These calculated values have been blurred a little, so none is exact

Calculations on a nearest-neighbor B_Ga–Mn_Ga pair in wurtzite gallium nitride with approximate HSE06 hybrid DFT yield a binding energy (isolated defects minus complex) for neutral pair from neutral constituents of -0.34 eV.

With approximate r2SCAN meta-GGA, we obtain for vacancy-assisted diffusion of substitutional Y on B sites in BN (boron nitride) (F-43m, #216) (zinc-blende, 3- charge state) a barrier to long-range migration in three dimensions of 5.62 eV.

With approximate HSE06 hybrid DFT, we obtain for a nearest-neighbor C_Si–Cr_i pair in diamond cubic silicon (Fd-3m, #227) a binding energy (isolated defects minus complex) for (C_Si-Cr_i)^{•} from C_Si^{×} + Cr_i^{•} of -0.19 eV.

Calculations on a nearest-neighbor C_O–C_O pair in α-quartz silica with approximate HSE06 hybrid DFT yield an E(0/-) - E_VBM of 5.73 eV.

With approximate HSE06 hybrid DFT, we obtain for a nearest-neighbor N_O–Y_Hf pair in monoclinic hafnium oxide (remark: the host may rearrange around N_O–Y_Hf(+2)) an E(3+/2+) - E_VBM of 1.4 eV.

With approximate HSE06 hybrid DFT, we obtain for a nearest-neighbor S_C–v_Si pair in 4H-silicon carbide (remark: S_C–v_Si can rearrange into a lower defect; v_Si can rearrange into a lower defect) a binding energy (isolated defects minus complex) for (S_C-v_Si)′′ from S_C^{•} + v_Si′′′ of 5.61 eV.

With approximate HSE06 hybrid DFT, we obtain for Na on Zn's site next to Si on Zn's site in wurtzite ZnO (P63mc) (remark: a level of Na_Zn may be missing) a binding energy (isolated defects minus complex) for Fermi level at the valence band maximum of 0.88 eV.

Calculations on a nearest-neighbor P_Si–Si_N pair in beta-silicon nitride with approximate HSE06 hybrid DFT (remark: P_Si–Si_N(0) can rearrange into a lower defect; P_Si–Si_N can rearrange into a lower defect) yield a binding energy (isolated defects minus complex) for (P_Si-Si_N)^{×} from P_Si^{•} + Si_N′ of 3.4 eV.

With approximate HSE06 hybrid DFT, we obtain for a nearest-neighbor Ga_Al–v_Al pair in theta-alumina a binding energy (isolated defects minus complex) for (Ga_Al-v_Al)′′ from Ga_Al^{×} + v_Al′′ of -0.1 eV.

Calculations on the point defect Na_Ca in fluorite calcium fluoride with approximate HSE06 hybrid DFT yield an E_CBM - E(+/0) of 8.54 eV.

With approximate HSE06 hybrid DFT, we obtain for S on N's site next to Ti on Al's site in wurtzite AlN (P63mc) (remark: at or just beyond a band edge in HSE06) an E(0/-) - E_VBM of 6.11 eV.

With approximate HSE06 hybrid DFT, we obtain for a nearest-neighbor Si_Y–Zr_Y pair in C-type yttrium oxide a binding energy (isolated defects minus complex) for (Si_Y-Zr_Y)^{×} from Si_Y′ + Zr_Y^{•} of 0.13 eV.

Calculations on interstitial Na (Na_i) diffusion in As2 Ga1 In1 (P-4m2, #115) (ordered zinc-blende, 1+ charge state) with approximate HSE06 hybrid DFT yield a migration energy in the (0 0 1) plane of 0.49 eV.

Calculations on a nearest-neighbor As_Ge–Sn_Ge pair in diamond-cubic germanium (Fd-3m, #227) with approximate HSE06 hybrid DFT yield a binding energy (isolated defects minus complex) for Fermi level at the conduction band minimum of 0.53 eV.

Calculations on Cd on In's site next to Mg on In's site in zinc-blende InP (F-43m) with approximate HSE06 hybrid DFT (remark: the host may rearrange around Cd_In–Mg_In(0)) yield an E(0/-) - E_VBM of 0.26 eV.

Calculations on Al on Ge's site next to Hf on Ge's site in α-quartz GeO2 (P3121) with approximate HSE06 hybrid DFT yield a binding energy (isolated defects minus complex) for neutral pair from neutral constituents of 0.11 eV.